* V2Mo3Rh (space group Cmmm): ML-r2SCAN plasma frequency 4.68 eV
* Y2ZrAl6Co3Au8 (space group P-3m1): an ML model of the bands' velocities (r²SCAN, with PBEsol's spin-orbit correction) plasma energy in r2SCAN 3.06 eV
* Ni3Sn2 (space group P-3m1): ML-r2SCAN plasma frequency 4.87 eV
* Sn2AgAl7 (space group P4mm): ML-r2SCAN plasma frequency 7.32 eV
* Rh4PdMg5 (space group P4/mmm): ML-r2SCAN plasma frequency 6.10 eV
* ScTiCoRu (space group R3m): ML-r2SCAN plasma frequency 3.26 eV
* Y6PtZn5 (space group Immm): ML-r2SCAN plasma frequency 3.32 eV
* Ag13Si2 (space group P21/c): ML-r2SCAN plasma frequency 4.72 eV
* BaMgPdGa (space group R3m): ML-r2SCAN plasma frequency 4.23 eV
* Hf4Zr8GaBi3Mo2 (space group I422): ML-r2SCAN plasma frequency 2.34 eV
* La3Sc2Ru10S10 (space group Pmmm): ML-r2SCAN plasma frequency 2.45 eV
* Ga3PdPt12 (space group P4/mmm): ML-r2SCAN plasma frequency 4.36 eV
* Ba3O2Cl (space group C2/m): ML-r2SCAN plasma frequency 2.39 eV
* TaNb2In (space group Cmmm): ML-r2SCAN plasma frequency 4.73 eV
* Ag3Ga2Zn2 (space group C2/m): ML-r2SCAN plasma frequency 7.17 eV
* Ta5Ru6Al (space group P2/m): ML-r2SCAN plasma frequency 3.36 eV
* Ti19Nb3SnAsS42 (space group P-1): ML-r2SCAN plasma frequency 1.32 eV
* Sr2Mn3Zn (space group R-3m): ML-r2SCAN plasma frequency 2.59 eV
* OHg (space group Pm-3m): ML-r2SCAN plasma frequency 2.26 eV
* Ti7Pt3 (space group C2/m): ML-r2SCAN plasma frequency 2.47 eV
* Zr4VAs (space group P4/mcc): ML-r2SCAN plasma frequency 2.13 eV
* ordered Al0.5Ga1.5Au (space group Cmcm): ML-r2SCAN plasma frequency 5.72 eV
* NbC (space group Fm-3m): ML-r²SCAN, from the Fermi surface mean plasma frequency 7.74 eV
* BaInAgRh2 (space group P-3): ML-r2SCAN plasma frequency 2.83 eV